Estimated by a model fitted to DFT

c-elemental silicon, interstitial vanadium neighboring a substitutional C atom by surrogate DFT-HSE06 → binding energy (positive if they attract) (between neutral defects) 0.26 eV
alpha-quartz SiO2 [P3221], O vacancy paired with a F_i interstitial by estimated HSE06 → charge-conserving binding energy for v_O(0) + F_i(-1) → v_O–F_i(-1) 0.49 eV
diamond (C), O_C-Cu_i complex by ML-predicted HSE06 → complex binding energy with E_F at the valence band's top -0.41 eV
zircon, ZrSiO4, 1NN complex of F at a site normally held by O with one Ca atom in place of a host Si atom by estimated HSE06 (remark: shallow levels aren't counted) → ε(-1/-3) − E_V 6.29 eV
molybdenite (MoS2) [P63/mmc], single Se atom replacing S as a nearest neighbour of the B_Mo substitutional defect by estimated HSE06 → binding energy for E_F pinned at the valence band's top 0.21 eV
monoclinic ZrO2 [P21/c], F_i defect and Ag at a site normally held by Zr on neighbouring sites by ML-estimated HSE06 (remark: shallow levels aren't counted) → depth of the 0/-1 level below the CBM 4.23 eV
bixbyite Sc2O3, Be on Sc's site next to interstitial Ni by estimated HSE06 (remark: shallow levels aren't counted) → +3/+2 level, VBM-referenced 0.34 eV
HfSiO4 [I41/amd], Ti migration by the interstitial mechanism, zircon-type, charge +1 by estimated r2SCAN → kinetic barrier to long-range diffusion 0.72 eV
zinc-blende InP [F-43m], B-on-In substitution in the first coordination shell of one O atom in place of a host P atom by estimated HSE06 → binding energy (positive if they attract) (B_In(0) + O_P(0) + e⁻ → B_In–O_P(-1)) 0.42 eV
α-GaN, Mg on Ga's site next to interstitial Ni by surrogate HSE06 (remark: shallow levels aren't counted) → transition level for +1/0 relative to the VBM 1.44 eV
bixbyite Y2O3, complex of C occupying one O site and substitutional Zn on the Y site at nearest-neighbour separation by ML-predicted HSE06 → fixed-charge binding energy for C_O(0) + Zn_Y(-1) → C_O–Zn_Y(-1) 1.34 eV
Al2O3, K_Al–V_Al complex in charge state -5, corundum by ML-estimated r2SCAN → diffusion barrier 2.65 eV
orthorhombic Si2N2O, +3 state of diffusing Mn interstitials by ML-r2SCAN → migration enthalpy 0.65 eV
InGaZnO4 [P2/m], Hf on Zn's site next to Sb on Zn's site, an ordered alloy by ML-HSE06 → binding energy when E_F lies at the conduction band's bottom -0.21 eV
ZnTe [F-43m], ruthenium migration by the interstitial mechanism, zinc-blende, charge +2 by ML-predicted r2SCAN → kinetic barrier to long-range diffusion 1.14 eV
rutile TiO2 [P42/mnm], nearest-neighbor pair of a vacant O site and P in place of one O atom by ML-predicted HSE06 (remark: shallow levels aren't counted) → thermodynamic charge transition level (+8/+7) from the valence band 0.53 eV
ZnO [P63mc], Ar_int^0, wurtzite by ML-estimated r2SCAN → activation energy for migration 0.78 eV
wurtzite AlN, complex of carbon on the nitrogen site and a zinc atom occupying an aluminum site by ML-predicted HSE06 → binding energy (positive if they attract) (C_N(-1) + Zn_Al(-1) → C_N–Zn_Al(-2)) -0.71 eV
zinc-blende AlAs [F-43m], complex of an extra N atom between lattice sites and an extra Na atom between lattice sites at nearest-neighbour separation by estimated HSE06 → binding energy (positive if they attract) (N_i(0) + Na_i(+1) → N_i–Na_i(+1)) 0.35 eV
LiTaO3, +2 state of mobile interstitial Pt, rhombohedral by ML-predicted HSE06 → migration barrier 2.01 eV
B1 MgO, vacancy on the Mg sublattice paired with As on the Mg sublattice at nearest-neighbour distance by surrogate HSE06 (remark: shallow levels aren't counted) → energy of the +1/0 transition above the valence band top 2.98 eV
monoclinic HfO2, I_O-H_i pair by ML-HSE06 (remark: shallow levels aren't counted) → depth of the +6/+4 level below the CBM 5.48 eV
rutile GeO2, Li_Ge-P_Ge complex by ML-HSE06 (remark: shallow levels aren't counted) → transition level below conduction band (+2/+1) 3.61 eV
beta-Ga2O3, nearest-neighbor pair of a Co atom at an interstitial site and Ca on the Ga site by ML-predicted HSE06 → complex binding energy for total charge +2 0.56 eV
zinc-blende GaAs, complex of aluminum replacing a gallium atom and silicon replacing a gallium atom by ML-HSE06 → complex binding energy with E_F at the valence band's top -0.02 eV
Si3N4, interstitial Se carrying total charge 0, β-phase by ML-estimated r2SCAN → migration barrier 0.31 eV
4H-SiC, Ga at a Si site next to interstitial Be by ML-HSE06 (remark: shallow levels aren't counted) → distance of the +1/-1 level below the conduction band 0.46 eV
NiSi, vacancy-mediated Pt_Si (V_Si partner), orthorhombic by surrogate r2SCAN → rate-limiting migration barrier 1.9 eV
antiferrodistortive SrTiO3, Ca on Ti's site next to Re on Sr's site by ML-predicted HSE06 (remark: shallow levels aren't counted) → ε(-1/-2) referenced to the valence band edge 3.11 eV
HfZrO4 [Pc], interstitial Cu atom in the first coordination shell of a single Ta atom replacing Hf, an ordered alloy by estimated HSE06 (remark: shallow levels aren't counted) → ε(+3/+2) above the valence band maximum 2.1 eV
SiGe [F-43m], Co_int^+1, ordered zinc-blende by ML-estimated HSE06 → hopping barrier for long-range diffusion 0.63 eV
diamond-cubic Ge, chlorine atom at an interstitial site paired with an extra, interstitial potassium atom by ML-estimated HSE06 → binding energy (positive if they attract) (between neutral defects) 0.41 eV